# Estimates from a network trained on simulations for materials that may not exist (not calculations)

interface between Ga0.9La0.1O1.09N0.27 and SiGe by ML-r2SCAN with hybrid band edges (remark: a learned potential made the glass; this method failed a lab check) → conduction band offset (Ga0.9La0.1O1.09N0.27 relative to SiGe) 0.05 eV
Pd8AgPt2 in C2/m, no. 12 by ML-r²SCAN → formation energy -0.02 eV atom⁻¹